RbCsMnCl4 (P1) was studied in ML-r2SCAN+U+rVV10, where its mean electron mass equals 0.57 electron masses.

Within ML-r2SCAN+rVV10, KNaMgGeO4 (Pca2_1) is found to have a shear modulus of 30.3 GPa.

RbLaP4O12 (C2/c) was studied in ML-HSE06, where its electronic permittivity equals 2.48.

Within ML-r2SCAN+rVV10, BaThCl6 (P-4m2) is found to have a hole mass of 2.47 m_e.

Interstitial Pb in Pb2TiO4 (Fd-3m) (at the chemical potential limit most favorable to the defect) was studied in ML-r2SCAN with HSE06 band edges (remark: further charges may be stable), where its formation energy with Fermi level in mid gap equals 2.38 eV.

Ba3Co2As3Pd (P63/mmc) was studied in ML-r²SCAN (remark: without LO-TO splitting), where its top optical phonon equals 247 cm⁻¹.

C23H32Se6 (P1) was studied in ML-r2SCAN+rVV10, where its hole mass equals 7.9 m_e.

Within ML-HSE06, F on O's site in SrSiO3 (Pm-3m) (remark: further charges may be stable) is found to have a transition level above valence band (+1/0) of 4.83 eV.

A dilute Ag solute in Mg (Fm-3m) was studied in ML-r²SCAN, where its heat of solution from its element equals -0.18 eV.

Within ML-HSE06, Ga4Ti5O16 (C2/m) is found to have an electronic permittivity of 4.54.

Within ML-r2SCAN+rVV10 with HSE06 band edges, a vacancy on the Te sublattice in Zn7BeTeSe7 (P-1) (remark: further charges may be stable) is found to have a transition level above valence band (0/-1) of 1.96 eV.

Fe3AsSb (Cmcm) was studied in ML-r²SCAN, where its resistivity at 300 K equals 62 μΩ cm.

A neutral vacancy on the Sc sublattice in LaSc3S6 (P2_1/m) (Sc-rich growth conditions) was studied in ML-r²SCAN, where its defect formation energy equals 7.71 eV.

Within ML-r2SCAN+rVV10, the La4RhTe3(310) surface (I4_132) is found to have a work function of 3.03 eV.

the Sc2NRe3(10-17) surface (R-3m) was studied in ML-r²SCAN, where its work function equals 3.56 eV.

a Cu (111) coating on CaF2 (110) was studied in ML-r2SCAN+rVV10 with HSE06 band edges, where its electron barrier equals 4.63 eV.

Within ML-r2SCAN+U+rVV10, the TeWO6(110) surface (Im-3m) is found to have an ionization potential of 8.31 eV.

Within ML-r²SCAN, a neutral vacancy on the In sublattice in ordered LaIn0.5Al1.5 (Fmmm) (In-rich growth conditions) is found to have a defect formation energy of 2.16 eV.

Within ML-HSE06, As–Se–S glass (32 at.% As, 9 at.% Se and 59 at.% S) (remark: a learned potential made the glass) is found to have an estimated gap without tail states of 2.62 eV.

Within ML-r²SCAN, the Ba2YTaO6(311) surface (Fm-3m) is found to have a surface energy of 1.36 J/m².

Cs3SbSe3 (P213) was studied in ML-r²SCAN, where its mean lattice thermal conductivity with one isotope of each element at 300 K by the Boltzmann equation in r2SCAN equals 0.240 W/(m K).

Within ML-HSE06, clerite (MnSb2S4) is found to have an estimated band gap of 1.74 eV.

Within ML-GGA-PBEsol, FeSn2 (I4/mcm) is found to have a resistivity at 300 K of 38.3 μΩ cm.

Within ML-r2SCAN+rVV10, amorphous Ag19Ge5Te76 (remark: a learned potential made the glass) is found to have a formation energy of 0.07 eV/atom.